# Surrogate-model predictions for possibly hypothetical materials

Q: What does ML-r2SCAN meta-GGA give for the tetragonal Al6TiZr (113) surface in P4/mmm, no. 123?
A: The surface energy γ is 1.7 J/m2.